According to ML-r2SCAN+rVV10, lithium chloride (100) on molybdenum phosphide (10-11) has a shortest distance across of 2.6 Å.
At the ML-r2SCAN level, YbIr2B (P6222) shows a resistivity times mean free path along best axis of 20 ×10⁻¹⁶ Ω m².
At the ML-r2SCAN level, YPd4In6 (Pm) shows an interband ε2 (1.5 eV) of 27.
According to ML-r2SCAN, Zr2TaC3 (Pnma) has a resistivity times mean free path along worst axis of 16 ×10⁻¹⁶ Ω m².
According to ML-r2SCAN with HSE06 band edges, VH2 on diamond(111) (remark: this method failed a lab check) has a hole barrier of 1.2 eV.
According to ML-r2SCAN, LaAsS (I4/mmm) has a least unscreened plasma energy over polarisations of 0.3 eV.
At the ML-r2SCAN level, Mg4Sc2ZnIn7 (P2) shows a rms Fermi velocity of 6.9 ×10⁵ m/s.
According to ML-r2SCAN, BaNi2Cu (R3m) has a spin polarisation at Fermi level of -31 %.